Values estimated by a neural network for known or invented materials.

ZrSiTe/monolayer ZrSe2 was studied in ML-r2SCAN+rVV10, where its unrelaxed work of separation equals 0.27 J/m². K2SbScTe4 [P-43m] was studied in ML-r2SCAN+rVV10, where its hole mass equals 0.78 m_e. The (100) surface of Zn3FeGeO6 [C2] was studied in ML-DFT-r2SCAN, where its surface energy equals 0.95 J/m². Within ML-r2SCAN+D3, melt-quenched amorphous GeSbTeSe (atomic ratio Ge:Sb:Te:Se = 28:16:10:46) (remark: a learned potential made the glass) is found to have a formation energy of -0.12 eV/atom. a hexagonal Dy(10-10) contact to perovskite PrScO3(101) was studied in ML-r2SCAN+rVV10 with HSE06 band edges (remark: this method failed a lab check; 4f levels left out), where its electron barrier equals 1.48 eV. Within ML-r2SCAN+rVV10, γ′-Cu3Al(100) on orthorhombic BaSi2O5(100) (remark: this method failed a lab check) is found to have a work of separation of 0.37 J/m². Within ML-DFT-HSE06, melt-quenched amorphous Si–La–Mg–Ti–O (28.9 at.% Si, 2.1 at.% La, 2.1 at.% Mg, 1.4 at.% Ti and 65.6 at.% O) (remark: a learned potential made the glass) is found to have an estimated gap with tail states of 5.01 eV. Within ML-r2SCAN+rVV10, Al4GeTe4 [I-4] is found to have a mean electron mass of 0.48 electron masses. Within ML-DFT-r2SCAN, a neutral Te vacancy in SrY2Te4 [R-3m] (Te-rich) is found to have a defect formation energy of 3.90 eV. TiRh3 on an InP(110) substrate was studied in ML-DFT-r2SCAN, where its interface energy equals 0.01 J/m². AlCd3BSe6 [R3] was studied in ML-r2SCAN+rVV10, where its bulk modulus equals 40.2 GPa. Within ML-DFT-r2SCAN, Ti14Al2CrSn2O8 [P-62m] is found to have a bulk modulus of 160 GPa. Within ML-r2SCAN+rVV10 with HSE06 band edges, the tetragonal ThOS(001)/tetragonal CuGaS2(101) interface is found to have a valence offset (film less substrate) of -1.07 eV. Within ML-r2SCAN+rVV10, Y as a dilute alloying solute in As [R-3m] is found to have a heat of solution from its element of -1.21 eV. the interface of YGaO3 with SrSnO3 (substrate: BaZrO3(001)) was studied in an ML model of a dielectric-dependent hybrid + SOC (remark: this method failed a lab check), where its hole barrier from the first layer into the second equals 0.58 eV. AgHgCdAsS4 (100) [I-4] was studied in ML-r2SCAN+rVV10, where its surface energy equals 0.45 J/m².